Estimates, from a fitted model

Columns: ML-estimated thermal conductivity [W/mK]; ML-estimated enthalpy of formation [eV per atom]; ML-estimated Young's modulus [GPa]
PrAsH5CO7: 1.18 -1.65 47
TlBiSO: 0.90 -0.75 47
Nb3 Ru3 Si4: 8.7 -0.69 290
InN₀.₀₄As₀.₉₆: 11.0 -0.26 71
Bi1 Cs1 Mg1: 1.97 -0.57 28
Hg0.74Cd0.26Te: 1.06 -0.23 38
Al5 Fe3 O12: 9.1 -2.80 260
Te2 Yb1 Zn2: 1.49 -0.91 58
BeAl1.82Cr0.18O4: 13.5 -3.30 350
Al3 F12 Li1 Na2: 4.26 -3.69 90
Gd2Ni12As7 (P-6): 4.18 -0.57 150
Ga₀.₇B₀.₃N: 20.2 -0.80 330
Ti3Pt0.11Au0.89: 12.1 -0.38 190
Er2 Ge1 P1: 11.2 -1.31 140
Rb2NaLa8ReO17: 1.51 -3.17 110
Eu1 Li1 P1: 3.12 -1.21 80
Mn7 S8: 4.37 -0.98 70
Ca₃.₇Y₀.₃Bi₃ (I4̄3d): 0.77 -0.97 52
CaNbH4O6: 1.45 -2.08 90
Cs1 Fe4 Sb12 (Im3̄): 1.85 -0.13 120
Ni2 Sn1 (Fm3̄m): 30.6 -0.22 130
Ag1 In3 K2 S6: 1.05 -0.92 37
Ag₂.₉₄Cu₀.₀₆SnP₇: 1.41 -0.08 90
Cs1 Li1 Se1: 1.00 -1.39 31
Co1 Pd1 Zr1: 13.4 -0.55 180
In2HgO4: 6.7 -1.51 120
Ca₀.₄₂Ba₀.₅₈Cl₂: 1.14 -2.89 37
In₀.₉CuSe₂Ga₀.₁: 3.78 -0.52 60
Li₀.₉₅K₀.₀₅Br: 1.34 -1.84 37
RbAl2AgS4 (P21/c): 0.88 -1.25 34
Ca1 La1 O3: 3.24 -3.31 130
As2 O7 Re1 (P2₁/c): 3.84 -1.41 52